TiNbCN (P4/mmm, tetragonal); ML-HSE; estimated E_gap 0.0 eV